Task: estimate the ML-r²SCAN+rVV10 with HSE06 band edges result for Ag₂BaS₂(0001) with a PbTe(111) overlayer.
Answer: VBM of the film relative to the substrate 0.85 eV

Task: estimate the ML-r²SCAN+rVV10 with HSE06 band edges result for BiS₂(101̄) with a Cu₂ZnSnSe₄(100) overlayer.
Answer: VBM of the film relative to the substrate 0.45 eV

Q: What does ML-r²SCAN+rVV10 with HSE06 band edges give for Pm-3m SrZrO3(100) on Fd-3m C(110)?
A: The VBM of the film relative to the substrate is -0.83 eV.

Q: What does ML-r²SCAN+rVV10 with HSE06 band edges give for AlScN₂(100) (P4̄m2) [zincblende (110)] with a Ta₂O₅(100) overlayer?
A: The VBM of the film relative to the substrate is -1.70 eV.